Source of all values: a machine-learned model estimating the named method's output, not calculations or measurements. Some random noise has been added.

Based on ML-HSE06, the complex binding energy for neutral defects (energy cost of separating the pair) for a pair made of interstitial scandium and interstitial palladium (Sc_i–Pd_i) in zinc-blende GaP is estimated at about 1.0 eV.
The ML-HSE06 functional places the binding energy of the complex (isolated defects minus complex) for neutral pair from neutral constituents for tungsten substituting for zinc paired with the gold interstitial in IGZO (InGaZnO4) (P2/m, compositionally ordered alloy) at about 1.45 eV.
Within the ML-HSE06 approximation, the binding energy (positive if bound) for neutral defects for the Mg_Si-Ni_i complex in HfSiO4 (I4_1/amd) takes the value about 7.05 eV.
Next is Fe_i-H_i in ZnGaInO4 (P2/m, modeled as an ordered alloy), where ML-HSE06 puts the binding energy (positive if they attract) (between neutral defects) at 0.28 eV.
Using ML-HSE06, we find that the pairing energy (neutral pair from neutral constituents, positive if bound) for tellurium-site bismuth complexed with zinc-site manganese in zinc-blende ZnTe is about 2.0 eV.
ML-HSE06 | C on Zn's site next to O on Te's site in ZnTe (F-43m) | Eb (positive if bound) for neutral pair from neutral constituents | 0.8 eV
The pair binding energy (neutral charge states, negative if unbound) that ML-HSE06 assigns to MoS2 monolayer containing C occupying one S site and Br at a site normally held by S as nearest neighbours is about 1.82 eV.
In ML-HSE06, the complex binding energy (sum of the two neutral formation energies minus that of the neutral pair) associated with an adsorbed Ru atom and S on the Se sublattice side by side in WSe2 monolayer is about 0.5 eV.
If you need the binding energy (positive if they attract) (between neutral defects) for boron at an interstitial site adjacent to carbon incorporated on the zinc sublattice in cubic zinc telluride, ML-HSE06 gives about 3.55 eV.
